Throughout this document, values are a machine-learned model's estimates of what the named functional would produce, not calculations or measurements. Some random noise has been added.

[surrogate HSE06] The neutral-pair binding energy (positive when the pair is more stable than its separate neutral parts) for C substituting for O and one P atom in place of a host Sn atom side by side in litharge-type SnO is 1.3 eV.
As for Hf at an interstitial site and Au at an interstitial site on neighbouring sites in La2O3, the neutral-pair binding energy (positive when the pair is more stable than its separate neutral parts) with surrogate HSE06 comes out at 3.6 eV.
Within surrogate HSE06, the binding energy (cost of moving the two defects far apart, all species neutral) for the Fe interstitial trapped at a vacancy left by a missing O atom in bixbyite In2O3 comes to 0.3 eV.
For a single N vacancy adjacent to the Mg-on-B substitution in bulk hexagonal BN, we find the surrogate HSE06 neutral-state binding energy to be about 5.9 eV.
For one Pd atom in place of a host Si atom and an extra Pd atom between lattice sites side by side in hafnon, HfSiO4, surrogate HSE06 gives the neutral-state binding energy as 6.4 eV.
[surrogate HSE06] The complex binding energy (sum of the two neutral formation energies minus that of the neutral pair) for substitutional Se on the N site immediately neighbouring the Ba_Al substitutional defect in wurtzite AlN is 4.0 eV.
Surrogate HSE06 defect-pair binding energy for a vacancy left by a missing Hf atom as a nearest neighbour of the Ru_Si substitutional defect in hafnon, HfSiO4 (remark: all defects neutral): 3.4 eV.
If you need the binding energy (drop in energy from two distant neutral defects to one neutral pair) for a complex of Ru occupying one Sn site and Nb at an interstitial site at nearest-neighbour separation in litharge-type SnO, surrogate HSE06 gives about 3.9 eV.
Entry for rhombohedral LaAlO3 containing Cu occupying one La site and an interstitial C atom as nearest neighbours: surrogate HSE06 defect binding energy (pair and separate parts all uncharged, positive means bound) = about 3.71 eV.
Evaluating the pair dissociation energy (energy needed to split the neutral pair into isolated neutral defects) for Sr occupying one Ti site adjacent to one Mn atom in an interstitial position in anatase TiO2 with surrogate HSE06 gives 4.55 eV.
Method: surrogate HSE06; property: pair dissociation energy (energy needed to split the neutral pair into isolated neutral defects); structure: the first-neighbour pair formed by Sb at a site normally held by Si and N at a site normally held by O in hafnon, HfSiO4; value: about 5.26 eV.
In this work, the complex binding energy (sum of the two neutral formation energies minus that of the neutral pair) for the Hf-on-Al substitution directly beside substitutional Y on the Al site in α-Al2O3 at the surrogate HSE06 level is 0.76 eV.
